Q: What does an ML model of a dielectric-dependent hybrid with spin–orbit coupling give for Ag0.5K0.5NbO3/Sr0.5Ba0.5TiO3 grown on SrTiO3(001) (remark: this method failed a lab check)?
A: The CBM of Ba0.5Sr0.5TiO3 relative to K0.5Ag0.5NbO3 is 0.5 eV.

Q: What does ML-r2SCAN give for Cs2Mn2O5 [C2]?
A: The bulk modulus B0 is 36 GPa.

Task: estimate the ML-r²SCAN+rVV10 result for magnesium indium selenide (MgIn2Se4) [Imma].
Answer: shear modulus G 22 GPa

Q: What does ML-r2SCAN give for MnFe3Al [P21/c]?
A: The plasma frequency is 3.9 eV.

Q: What does ML-r²SCAN with HSE06 band edges give for Ca on Mo's site in Ca2Mo3O8 [P63mc] (in the growth that favours it most) (remark: further charges may be stable)?
A: The energy of defect formation with the Fermi level at the gap centre is 2.3 eV.

Q: What does ML-GW (G₀W₀@r²SCAN) give for RbAcTiO4 [P4/nmm]?
A: The estimated VBM–CBM gap is 4.5 eV.

Q: What does ML-r2SCAN give for InN3O9 [P21]?
A: The high-frequency dielectric constant is 2.5.

Task: estimate the ML-r2SCAN result for the (Zn_Ge + Ge_Zn) defect complex in NdLu3Zn2Co2Ge9 [I4/mmm] (charge: 0).
Answer: E_f (close antisite pair) 0.6 eV